Machine-learning estimates, not calculations

{"compound": "4H-SiC", "system": "one Mg atom in place of a host Si atom paired with one As atom in place of a host C atom at nearest-neighbour distance", "method": "ML-HSE06", "stabilization energy of the pair in As_C(+1) + Mg_Si(+1) → As_C–Mg_Si(+2) [eV]": 0.41}
{"compound": "monoclinic HfO2", "system": "P-on-Hf substitution next to Y at a site normally held by Hf", "method": "estimated HSE06", "remark": "shallow levels aren't counted", "E(+1/0) − E_VBM [eV]": 0.58}
{"compound": "α-Al2O3", "system": "1NN complex of Fe occupying one Al site with one Cd atom in place of a host Al atom", "method": "ML-HSE06", "remark": "shallow levels aren't counted", "transition level above valence band (+2/+1) [eV]": 0.19}